| Compound | Method | Remark | Work of separation W<sub>sep</sub> without relaxation [J/m²] |
|---|---|---|---|
| a-ZrO<sub>2</sub>/Sc<sub>3</sub>Ti interface, with 4.5 interfacial O atoms per nm² | ML-DFT-r2SCAN | a learned potential made the glass | 4.54 |
| a-HfO<sub>2</sub>/LuBe<sub>3</sub> interface | ML-DFT-r2SCAN | a learned potential made the glass | 3.60 |
| Sn3Ni on amorphous ZrO2 with 7 O/nm² between them | ML-DFT-r2SCAN | a learned potential made the glass | 2.53 |
| a-SiO<sub>2</sub>/Sn<sub>3</sub>Ru interface | ML-DFT-r2SCAN | a learned potential made the glass | 0.04 |